Calculated results with some random noise added

Compound	Case	Method	Result
m-HfO2	tin-for-hafnium substitution complexed with interstitial copper	approximate DFT-HSE06	binding energy of the complex for Sn_Hf× + Cu_i••• → (Sn_Hf-Cu_i)••• (positive means attraction) 0.26 eV
4H-SiC	interstitial oxygen complexed with interstitial oxygen	approximate DFT-HSE06	binding energy of the complex for O_i′′ + O_i× → (O_i-O_i)′′ (positive means attraction) 1.23 eV